Estimates from a network trained on simulations for real and hypothetical materials (not calculations):

At the ML model of the study of a defect (r2SCAN+rVV10, against HSE06's band edges) level, interstitial Li in Sb8Se9S3 (Fdd2) (remark: further charges may be stable) shows a defect formation energy at mid-gap under the most favorable growth conditions of 0.35 eV.
According to ML-r2SCAN+rVV10 with HSE06 band edges, an oxygen atom occupying a selenium lattice site in triclinic Sb8Se3S9 (P-1, No. 2) (in the growth that favours it most) (remark: further charges may be stable) has a defect formation energy E^f for a mid-gap Fermi level of 0.59 eV.
According to ML-r2SCAN with HSE06 band edges, Ge on N's site in CaSiN2 (Pbca) (in the growth that favours it most) (remark: further charges may be stable) has a defect formation energy E^f for a mid-gap Fermi level of 3.84 eV.
At the ML-r2SCAN with HSE06 band edges level, a nitrogen atom occupying an oxygen lattice site in double perovskite La2ZnPtO6 (in the growth that favours it most) (remark: further charges may be stable) shows a defect formation energy E^f for a mid-gap Fermi level of 3.82 eV.
At the ML-r2SCAN with HSE06 band edges level, a strontium atom occupying a calcium lattice site in cubic calcium oxide (Fm-3m, No. 225) (in the growth that favours it most) (remark: further charges may be stable) shows a defect formation energy E^f for a mid-gap Fermi level of 0.34 eV.
According to ML-r2SCAN with HSE06 band edges, a missing fluorine atom in tetragonal NaSr2YF8 (I-4m2, No. 119) (in the growth that favours it most) (remark: further charges may be stable) has a defect formation energy E^f for a mid-gap Fermi level of -1.90 eV.
According to an ML model of the study of a defect (r2SCAN, against HSE06's band edges), a hydrogen interstitial in tetragonal CuZn2AlS4 (I-42m, No. 121) (remark: further charges may be stable) has a defect formation energy at mid-gap under the most favorable growth conditions of 2.07 eV.
At the ML model of the study of a defect (r2SCAN+rVV10, against HSE06's band edges) level, interstitial In in Cd3Se2S (Cc) (remark: further charges may be stable) shows a defect formation energy at mid-gap under the most favorable growth conditions of 1.16 eV.
At the ML model of the study of a defect (r2SCAN, against HSE06's band edges) level, interstitial Al in Al4SiO8 (C2/m) (remark: further charges may be stable) shows a defect formation energy at mid-gap under the most favorable growth conditions of 3.05 eV.
At the ML-r2SCAN+rVV10 with HSE06 band edges level, Te vacancy in Cd2TeS (Pmc21) (in the growth that favours it most) (remark: further charges may be stable) shows a defect formation energy E^f for a mid-gap Fermi level of 1.35 eV.
According to ML-r2SCAN+rVV10 with HSE06 band edges, N on S's site in Sb4Se3S3 (Pmc21) (in the growth that favours it most) (remark: further charges may be stable) has a defect formation energy E^f for a mid-gap Fermi level of 2.37 eV.
At the ML-r2SCAN with HSE06 band edges level, a missing selenium atom in monoclinic LaY2BiSe6 (P21, No. 4) (in the growth that favours it most) (remark: further charges may be stable) shows a defect formation energy E^f for a mid-gap Fermi level of 1.40 eV.
At the ML-r2SCAN with HSE06 band edges level, an aluminum atom occupying a scandium lattice site in orthorhombic BaLaScZrO6 (Cmc21, No. 36) (in the growth that favours it most) (remark: further charges may be stable) shows a defect formation energy E^f for a mid-gap Fermi level of 0.63 eV.
At the ML-r2SCAN with HSE06 band edges level, Ti on Al's site in ScAlO3 (Pnma) (in the growth that favours it most) (remark: further charges may be stable) shows a defect formation energy E^f for a mid-gap Fermi level of 0.03 eV.
According to ML-r2SCAN+rVV10 with HSE06 band edges, a missing magnesium atom in trigonal CaMg2Sb2 (P-3m1, No. 164) (in the growth that favours it most) (remark: further charges may be stable) has a defect formation energy E^f for a mid-gap Fermi level of 0.69 eV.
At the ML-r2SCAN with HSE06 band edges level, the lanthanum self-interstitial in cubic La3GaO6 (Ia-3, No. 206) (in the growth that favours it most) (remark: further charges may be stable) shows a defect formation energy E^f for a mid-gap Fermi level of 0.27 eV.